Surrogate-model predictions for materials that may not exist (not first-principles results).

ML-DFT-PBEsol run on Zr7B3 [Cmcm, no. 63] finished: net magnetization = 0.00 μB per atom